Estimates, from a fitted model

Columns: ML-estimated C12 [GPa]; ML-estimated Debye characteristic temperature [kelvins]
Co1.43Ni2.57 = 145 463
Hf0.5Sc0.5O1.909 = 120 548
Ba1.0872Ca0.7248H2.618Br = 17.7 271
Pr2Er6Cr2S6O27 = 57 376
Ca0.99Mn0.01O = 58 644
MnNiCO5 = 78 541
Ce2SF4 = 56 345
SiRu3 (Pm-3m, cubic) = 215 424
K2LiBiCl6 = 12.6 192
Pt0.7Re0.3 = 241 341
Mo3Sb4.75Te2.25 = 70 280
Ca0.9Sm0.1 = 15.5 210
Nb0.25Ti0.75B1.97 = 75 1087
CrCoCu = 127 441
Zr0.8Nb0.2 = 79 193
BaTl2In2S5 = 20.7 180
TbV0.95I0.05O4 = 52 411
Fe2.895Co0.03Ca0.081Mg0.069Al1.9Si3O12 = 111 712
Pb3MnNb2S9 = 30.2 228
MgTi3Ho2O10 = 129 539
Ca2.98Mg0.02Fe1.96Al0.04Si3O12 (Ia-3d, cubic) = 89 724
Er4V5 = 48.1 213
GdMn6Ni6 = 82 383
GaPSe4 (I-4, tetragonal) = 4.59 201